Approximate values from a learned model for materials that may not exist:

When manganese(II) carbodiimide (MnCN2) in R-3m, no. 166 is calculated with ML-r2SCAN and HSE06, the position of the strongest infrared absorption band is 2123 cm-1. When As3N5 in P21/c is calculated with ML-r²SCAN, the position of the strongest infrared absorption band is 966 cm-1.